Learned estimates of DFT results for materials that may not exist:

an ML model of a dielectric-dependent hybrid + spin-orbit coupling run on BaTiO3/KNb0.75Sb0.25O3 on KTaO3(001) (remark: this method failed a lab check) finished: hole barrier from the first layer into the second = 0.43 eV
ML-DFT-r2SCAN run on Tl4Ru4O13 [P3m1] finished: plasma frequency = 1.41 eV
ML-HSE06 + spin-orbit coupling run on Al0.875Ga0.125P0.6875Sb0.3125/Si0.0625Ge0.9375 on Ge(001) (remark: this method failed a lab check) finished: hole barrier from the first layer into the second = -0.76 eV
ML-r2SCAN+rVV10 run on amorphous Se53Ga24In23 oxide (remark: a learned potential made the glass) finished: density = 4.79 g/cm³